Q: What does ML-DFT (r2SCAN) give for MgMn5AlFe3 (space group Pmm2)?
A: The DOS at the Fermi level is 0.51 per eV per atom.

Task: estimate the ML-r2SCAN+U shifted to the HSE06 gap result for sodium calcium pyrophosphate (space group P-1).
Answer: threshold energy for direct absorption of 10 per micrometer 8.6 eV

Task: estimate the ML-DFT (r2SCAN) result for intermetallic Mg4CuTl3 (space group P4/mmm).
Answer: 11 component of the elastic stiffness tensor in Voigt notation 61 GPa

Q: What does ML-DFT (r2SCAN) give for MoO8SiY2 (space group I-4)?
A: The atomisation energy per atom is 6.6 eV/atom.